ML estimates

According to ML-HSE06 with spin-orbit coupling where it matters, over all directions, Li3VSe4 (P-43m) has a conduction-band effective mass of 3.2 m_0.